Rough figures, taken from calculations and perturbed at random.

The approximate DFT-HSE06 E_seg (relative to bulk In0.25Ga0.75As) for N_As at the In0.25Ga0.75As/GaAs(001) interface (1.56×10¹⁴/cm²) is 0.08 eV.
Within approximate DFT-HSE06, the E_seg (relative to bulk In0.5Ga0.5P) for O_P at the In0.5Al0.5P/In0.5Ga0.5P(001) interface (1.55×10¹⁴/cm²) comes to -0.9 eV.
Question: For Sb_N at the Al0.25Ga0.75N/GaN(0001) interface (2.85×10¹⁴/cm²), what is the E_seg (relative to bulk GaN) in approximate DFT-HSE06? Answer: about -0.01 eV.
In approximate DFT-r2SCAN, the E_seg (relative to bulk Al0.25Ga0.75As) associated with an interstitial hydrogen atom at the interface of Al0.25Ga0.75As grown on (001)-oriented GaAs (1.56×10¹⁴/cm²) is about 0.01 eV.
If you need the E_seg (relative to bulk In0.25Ga0.75As) for Mn in place of Ga or In at the interface of In0.25Ga0.75As on GaAs(001) (1.56×10¹⁴ per cm²), approximate DFT-r2SCAN gives about 0.0 eV.
Q: What is the approximate DFT-r2SCAN E_seg (relative to bulk GaN) for germanium sitting on aluminum or gallium sites where the Al0.25Ga0.75N layer meets the underlying GaN(0001) (2.85×10¹⁴/cm²)? A: 0.05 eV.
Estimated E_seg (relative to bulk InP) for an interstitial fluorine atom at the interface of In0.5Al0.5As grown on (001)-oriented InP (1.43×10¹⁴/cm²) (approximate DFT-HSE06): -0.70 eV.
Method: approximate DFT-HSE06; property: segregation energy relative to bulk silicon; structure: As_Si at the GaP/Si(001) heterointerface (1.69×10¹⁴/cm²); value: 0.0 eV.
For the E_seg (relative to bulk GaAs) for Sb_As at the AlAs/GaAs(001) interface (0.78×10¹⁴/cm²), the approximate DFT-r2SCAN value is -0.04 eV.
Applied to Ga in place of Ge or Si at the interface of Si0.75Ge0.25 on Si(110) (0.6×10¹⁴ per cm²) (remark: the alloy is an ordered stand-in), approximate DFT-r2SCAN gives the E_seg (relative to bulk Si0.75Ge0.25) as 0.0 eV.
